At the ML-HSE06 hybrid DFT level, a Te-on-Sc antisite defect in Sc$_{2}$SiTe$_{4}$ (No. 12) (remark: further charges may be stable) shows a (+/0) defect level above the top of the valence band of 0.35 eV.